Estimates from a network trained on simulations for real and hypothetical materials (not calculations):

[ML-r²SCAN+rVV10] silicon hafnium gallium oxide glass (Hf/(Si+Hf+Ga) = 0.17, Ga/(Si+Hf+Ga) = 0.15) (remark: a learned potential made the glass): energy of formation ΔEf = -2.9 eV per atom
[ML-r²SCAN+rVV10] gallium tin germanium oxide glass (Sn/(Ga+Sn+Ge) = 0.4, Ge/(Ga+Sn+Ge) = 0.18) (remark: a learned potential made the glass): energy of formation ΔEf = -1.8 eV per atom
[ML-r²SCAN+rVV10] yttrium zirconium silicon oxide glass (Zr/(Y+Zr+Si) = 0.25, Si/(Y+Zr+Si) = 0.19) (remark: a learned potential made the glass): energy of formation ΔEf = -3.7 eV per atom
[ML-r2SCAN] glassy Ni–Fe–Zr–Ta (60 at.% Ni, 25 at.% Fe, 10 at.% Zr and 5 at.% Ta) (remark: a learned potential made the glass): energy of formation ΔEf = -0.1 eV per atom
[ML-r²SCAN+rVV10] Ga–Sb–Te glass (23 at.% Ga, 25 at.% Sb and 52 at.% Te) (remark: a learned potential made the glass): energy of formation ΔEf = -0.2 eV per atom
[ML-r²SCAN+rVV10] zirconium silicon gallium oxide glass (Si/(Zr+Si+Ga) = 0.12, Ga/(Zr+Si+Ga) = 0.09) (remark: a learned potential made the glass): energy of formation ΔEf = -3.4 eV per atom
[ML-r2SCAN] glassy Zr–Cu–Fe (63 at.% Zr, 19 at.% Cu and 18 at.% Fe) (remark: a learned potential made the glass): energy of formation ΔEf = 0.0 eV per atom
[ML-r²SCAN+rVV10] indium oxide glass (remark: a learned potential made the glass): energy of formation ΔEf = -1.8 eV per atom
[ML-r²SCAN+rVV10] amorphous Ta59Ge29Zr12 oxide (remark: a learned potential made the glass): energy of formation ΔEf = -2.7 eV per atom
[ML-r²SCAN+rVV10] SiZrAlBON glass (17.6 at.% Si, 9.2 at.% Zr, 7.3 at.% Al, 4.2 at.% B, 43.2 at.% O and 18.5 at.% N) (remark: a learned potential made the glass): energy of formation ΔEf = -2.5 eV per atom
[ML-r²SCAN+rVV10] amorphous Sb32Se68 (remark: a learned potential made the glass): energy of formation ΔEf = -0.1 eV per atom
[ML-r²SCAN+rVV10] titanium aluminum gallium oxide glass (Al/(Ti+Al+Ga) = 0.3, Ga/(Ti+Al+Ga) = 0.25) (remark: a learned potential made the glass): energy of formation ΔEf = -3.0 eV per atom
[ML-r²SCAN+rVV10] Ti–Ge–H glass (9 at.% Ti, 60 at.% Ge and 31 at.% H, ρ = 2.388 g/cm³) (remark: a learned potential made the glass): energy of formation ΔEf = 0.2 eV per atom
[ML-r2SCAN] glassy Fe–Co–Zr–B (47 at.% Fe, 27 at.% Co, 9 at.% Zr and 17 at.% B) (remark: a learned potential made the glass): energy of formation ΔEf = 0.0 eV per atom
[ML-r2SCAN] amorphous Zr51Ni27Hf9P13 (remark: a learned potential made the glass): energy of formation ΔEf = -0.5 eV per atom
[ML-r²SCAN+rVV10] AlPON glass (37.3 at.% Al, 4.1 at.% P, 42.7 at.% O and 15.8 at.% N) (remark: a learned potential made the glass): energy of formation ΔEf = -2.6 eV per atom
[ML-r²SCAN+rVV10] Ta–Se–S glass (28 at.% Ta, 49 at.% Se and 23 at.% S) (remark: a learned potential made the glass): energy of formation ΔEf = -0.8 eV per atom
[ML-r2SCAN] Co–Y–B–Te glass (68 at.% Co, 16 at.% Y, 12 at.% B and 4 at.% Te) (remark: a learned potential made the glass): energy of formation ΔEf = 0.0 eV per atom
[ML-r²SCAN+rVV10] lutetium hafnium aluminum oxide glass (Hf/(Lu+Hf+Al) = 0.36, Al/(Lu+Hf+Al) = 0.17) (remark: a learned potential made the glass): energy of formation ΔEf = -3.7 eV per atom
[ML-r²SCAN+rVV10] O–H glass (43 at.% O and 57 at.% H, ρ = 1.731 g/cm³) (remark: a learned potential made the glass): energy of formation ΔEf = -1.2 eV per atom
[ML-r²SCAN+rVV10] Zn–Zr–Te–Se glass (17 at.% Zn, 4 at.% Zr, 49 at.% Te and 30 at.% Se) (remark: a learned potential made the glass): energy of formation ΔEf = -0.2 eV per atom
[ML-r²SCAN+rVV10] silicon tin aluminum oxide glass (Sn/(Si+Sn+Al) = 0.25, Al/(Si+Sn+Al) = 0.07) (remark: a learned potential made the glass): energy of formation ΔEf = -2.6 eV per atom
[ML-r²SCAN+rVV10] SiBON glass (39.6 at.% Si, 3 at.% B, 5.2 at.% O and 52.3 at.% N) (remark: a learned potential made the glass): energy of formation ΔEf = -1.2 eV per atom
[ML-r²SCAN+rVV10] zirconium lanthanum phosphorus magnesium oxide glass (La/(Zr+La+P+Mg) = 0.25, P/(Zr+La+P+Mg) = 0.1, Mg/(Zr+La+P+Mg) = 0.07) (remark: a learned potential made the glass): energy of formation ΔEf = -3.6 eV per atom